Crystal; Space group; System; Theory; Remark; Result
Zr3V2Ge; No. 65; -; ML-hybrid DFT (HSE06); -; estimated energy gap 0.00 eV
Zn7Ti3Zr3Si; No. 123; -; ML-DFT (r2SCAN); -; ΔE_f -0.35 eV per atom
Pd2ZnNi4Sr; No. 166; -; ML-DFT (r2SCAN); -; modulus of elasticity in shear 43.7 GPa
MgTm4Ca3Se10; No. 1; thulium interstitial; ML-hybrid DFT (HSE06); "further charges may be stable; 4f levels left out"; charge-state transition level (1+/0) referenced to the VBM 2.34 eV